| formula | space group | functional | max. shear d coefficient [pC/N] |
|---|---|---|---|
| Ba3MgN2F2 | Cm, #8 | ML-r2SCAN | 47 |
| Ag2ZnSnSeS3 | P1, #1 | ML-r2SCAN | 16.1 |
| W3MnSe6S2 | P3m1 | ML-r²SCAN+rVV10 and r²SCAN | 1.16 |
| MgBe2Te3 | Cc, #9 | ML-r²SCAN+rVV10 and r²SCAN | 1.99 |
| KCaAs3O9 | P-6c2, #188 | ML-r2SCAN | 2.09 |
| HgAl2Se4 | I-4, #82 | ML-r2SCAN | 10.3 |
| La2CuAsS5 | Ima2, #46 | ML-r2SCAN | 25.7 |
| Ba3LaMnCrO8 | Amm2 | ML-r²SCAN+U and HSE06 | 4.5 |
| SnSrSeO | R3m, #160 | ML-r²SCAN+rVV10 and r²SCAN | 36 |
| Ba4Ta6O19 | I23, #197 | ML-r2SCAN | 18.2 |
| ferroelectric RbH2AsO4 | - | ML-r2SCAN | 5.3 |
| Ca6Co(CN2)2N3 | P21212 | ML-r²SCAN and PBEsol+U | 17.1 |
| La4NiOS6 | P63mc, #186 | ML-r²SCAN and HSE06 | 15.3 |
| ZnInGaSe2S2 | C2, #5 | ML-r2SCAN | 7.3 |
| doubly ordered perovskite NaLaMgWO6 | P21, #4 | ML-r2SCAN | 6.4 |
| Bi3InS6 | R3m, #160 | ML-r2SCAN | 91 |